Machine-learning estimates, not calculations

At the estimated HSE06 level, N on Se's site next to interstitial Mn in zinc-blende ZnSe (space group F-43m) (remark: shallow levels aren't counted) shows a E(+1/0) − E_VBM of 1.17 eV.